Rough figures, taken from calculations and perturbed at random

[approximate HSE06] monoclinic HfO2, extra, interstitial copper atom: +3/+2 thermodynamic level (from VBM) = 0.14 eV
[approximate HSE06] Si-I, complex of a vacancy on the Si sublattice and Sn substituting for Si at nearest-neighbour separation (remark: at or just beyond a band edge in HSE06): +2/+1 level relative to the VBM = 0.01 eV
[approximate HSE06] wurtzite AlN, N interstitial: transition level above valence band (+1/0) = 2.25 eV
[approximate HSE06] wurtzite GaN, silicon atom occupying a gallium site paired with a V_N vacancy (remark: Si_Ga–v_N(+4) may not be converged): energy of the +4/+2 transition above the valence band top = 0.13 eV
[approximate HSE06] HfZrO4 (Pc), complex of Y on the Zr site and an O vacancy, an ordered alloy: transition level above valence band (-1/-3) = 5.48 eV